Formula; Method; Result
hexagonal LaBr3(10-11) on a tetragonal Cu2ZnSnSe4(001) substrate; ML-r²SCAN+rVV10 with HSE06 band edges; valence-band offset (LaBr3 minus Cu2ZnSnSe4) -2.32 eV
cubic BaSnO3(100) on a tetragonal Si3Ge(112) [diamond structure (110)] substrate; ML-r²SCAN+rVV10 with HSE06 band edges; valence-band offset (BaSnO3 minus Si3Ge) -2.73 eV
hexagonal MoSe2(0001) on a monoclinic Ga2O3(100) substrate; ML-r²SCAN+rVV10 with HSE06 band edges; valence-band offset (MoSe2 minus Ga2O3) 2.62 eV
hexagonal LiNbO2(0001) on an orthorhombic InS(101) substrate; ML-r²SCAN+rVV10 with HSE06 band edges; valence-band offset (LiNbO2 minus InS) 1.35 eV
hexagonal WS2(0001) on an orthorhombic BaCu4S3(011) substrate; ML-r²SCAN+rVV10 with HSE06 band edges; valence-band offset (WS2 minus BaCu4S3) -0.49 eV
monoclinic Ga2O3(100) on an orthorhombic Sr2In2O5(100) substrate; ML-r²SCAN+rVV10 with HSE06 band edges; valence-band offset (Ga2O3 minus Sr2In2O5) -2.73 eV
orthorhombic PbCl2(100) on a cubic Na2Te(110) substrate; ML-r²SCAN+rVV10 with HSE06 band edges; valence-band offset (PbCl2 minus Na2Te) -1.88 eV
cubic SrO(100) on a hexagonal CrSi2(10-10) substrate; ML-r²SCAN+rVV10 with HSE06 band edges; valence-band offset (SrO minus CrSi2) -3.31 eV
orthorhombic AlGaN2(100) [wurtzite (11-20)] on a cubic AgCl(100) substrate; ML-r²SCAN+rVV10 with HSE06 band edges; valence-band offset (AlGaN2 minus AgCl) 0.30 eV
monoclinic ScAl3N4(010) [wurtzite (11-20)] on a rhombohedral CaSnO3(0001) substrate; ML-r²SCAN+rVV10 with HSE06 band edges; valence-band offset (ScAl3N4 minus CaSnO3) 2.12 eV
cubic SrN2O6(110) on an orthorhombic ZrO2(110) substrate, lattice match 3; ML-r²SCAN+rVV10 with HSE06 band edges; valence-band offset (SrN2O6 minus ZrO2) -1.54 eV
cubic K2PdCl6(111) on a monoclinic AlGa3N4(010) [wurtzite (11-20)] substrate; ML-r²SCAN+rVV10 with HSE06 band edges; valence-band offset (K2PdCl6 minus AlGa3N4) -1.03 eV
tetragonal ZnIn2Se4(100) on a tetragonal CuGaSe2(110) substrate; ML-r²SCAN+rVV10 with HSE06 band edges; valence-band offset (ZnIn2Se4 minus CuGaSe2) -0.96 eV
tetragonal HfO2(101) on a cubic PbF2(111) substrate; ML-r²SCAN+rVV10 with HSE06 band edges; valence-band offset (HfO2 minus PbF2) 0.16 eV
tetragonal PbBrF(001) on a cubic ZrOS(100) substrate; ML-r²SCAN+rVV10 with HSE06 band edges; valence-band offset (PbBrF minus ZrOS) -1.25 eV
P-3m1 CaMg2Bi2(0001) on F-43m InSb(111)A; ML-r²SCAN+rVV10 with HSE06 band edges; valence-band offset (CaMg2Bi2 minus InSb) 0.35 eV